Machine-learning estimates, not calculations

At the ML-estimated HSE06 level, the C_Zn-V_O pair in wurtzite ZnO (remark: shallow levels aren't counted) shows a E_C − ε(+4/+2) of 1.36 eV.
At the estimated HSE06 level, a complex of C on the O site and substitutional Te on the N sublattice in sinoite (Si2N2O) (remark: shallow levels aren't counted) shows a +1/0 transition level relative to the CBM (downward) of 4.2 eV.
According to ML-predicted HSE06, hafnium at a silicon site next to a lithium atom occupying a silicon site in β-Si3N4 (space group P63/m) (remark: shallow levels aren't counted) has a -2/-3 level below the conduction band minimum of 3.25 eV.
According to surrogate HSE06, a nearest-neighbor pair of Sr at a Hf site and Li at a Hf site in monoclinic HfO2 (space group P21/c) (remark: shallow levels aren't counted) has a CBM-referenced depth of ε(0/-1) of 4.7 eV.
At the ML-HSE06 level, a nearest-neighbor pair of N in place of one Si atom and Ga at a Si site in zinc-blende SiGe (an ordered alloy) (remark: shallow levels aren't counted) shows a charge transition level (-1/-2) below the conduction band minimum of 0.09 eV.
According to estimated HSE06, the N-on-O substitution immediately neighbouring Be on the In sublattice in bixbyite In2O3 (remark: shallow levels aren't counted) has a +1/-1 thermodynamic level below the CBM of 0.2 eV.
According to ML-predicted HSE06, the nearest-neighbour pair of an interstitial Cl atom and a single In atom replacing C in diamond (remark: shallow levels aren't counted) has a transition level below conduction band (+1/0) of 4.51 eV.
At the ML-estimated HSE06 level, a nearest-neighbor pair of Sb substituting for Ga and substitutional Na on the Ga sublattice in wurtzite GaN (space group P63mc) (remark: shallow levels aren't counted) shows an energy of the +1/0 transition below the conduction band bottom of 2.73 eV.
According to ML-estimated HSE06, the O_i defect in the first coordination shell of an interstitial Fe atom in hexagonal La2O3 (remark: shallow levels aren't counted) has a +1/0 level below the conduction band minimum of 3.42 eV.
According to surrogate HSE06, a single Cu interstitial paired with La on the Al sublattice at nearest-neighbour distance in rhombohedral LaAlO3 (remark: shallow levels aren't counted) has a +4/+3 level below the conduction band minimum of 5.29 eV.
According to ML-predicted HSE06, a F interstitial beside a N_O substitution in alpha-SnO (remark: shallow levels aren't counted) has a 0/-2 transition level relative to the CBM (downward) of 0.03 eV.
According to ML-HSE06, the Cl_Si-S_Si pair in diamond cubic Si (space group Fd-3m) (remark: shallow levels aren't counted) has a +2/+1 transition level relative to the CBM (downward) of 0.58 eV.
At the estimated HSE06 level, K on the Ge sublattice paired with a single Mg atom replacing Ge at nearest-neighbour distance in tetragonal GeO2 (remark: shallow levels aren't counted) shows a 0/-1 level below the conduction band minimum of 2.43 eV.
According to ML-HSE06, Al on C's site next to Se on Si's site in 4H-SiC (remark: shallow levels aren't counted) has a E_C − ε(+1/0) of 0.61 eV.
At the ML-HSE06 level, a sulfur atom occupying an oxygen site paired with zirconium replacing a zinc atom in InGaZnO4 (space group P2/m) (an ordered alloy) (remark: shallow levels aren't counted) shows a E_C − ε(+6/+4) of 2.86 eV.
According to surrogate HSE06, the N_As substitutional defect immediately neighbouring the Ti_Ga substitutional defect in zinc-blende GaAs (remark: shallow levels aren't counted) has a transition level below conduction band (0/-1) of 0.03 eV.
At the ML-HSE06 level, Hf on Ga's site next to Ta on Ga's site in β-Ga2O3 (space group C2/m) (remark: shallow levels aren't counted) shows a transition level below conduction band (+2/+1) of 0.77 eV.
According to estimated HSE06, a C_i interstitial paired with a Ni_i interstitial in zinc-blende InP (remark: shallow levels aren't counted) has a transition level below conduction band (+2/+1) of 0.96 eV.
At the estimated HSE06 level, the Ga_Mg-N_i complex in rock-salt MgO (remark: shallow levels aren't counted) shows a CBM-referenced depth of ε(+3/+2) of 5.88 eV.
At the ML-HSE06 level, As in place of one Si atom paired with a B_Si substitution in α-quartz SiO2 (remark: shallow levels aren't counted) shows a +1/0 thermodynamic level below the CBM of 7.05 eV.
At the surrogate HSE06 level, Sb replacing an Al atom beside Ga at an Al site in wurtzite AlN (remark: shallow levels aren't counted) shows a distance of the 0/-2 level below the conduction band of 0.22 eV.
At the ML-estimated HSE06 level, Se on S's site next to interstitial Cu in 2H-MoS2 (space group P63/mmc) (remark: shallow levels aren't counted) shows a transition level below conduction band (0/-1) of 0.06 eV.
At the ML-predicted HSE06 level, a substitutional C impurity at the Y site complexed with a vanadium interstitial defect in cubic Y2O3 (space group Ia-3) (remark: shallow levels aren't counted) shows a transition level below conduction band (+3/+2) of 2.93 eV.
At the ML-predicted HSE06 level, substitutional W on the B site with a vacant B site as its nearest neighbour in cubic BN (remark: shallow levels aren't counted) shows a +2/+1 level below the conduction band minimum of 4.57 eV.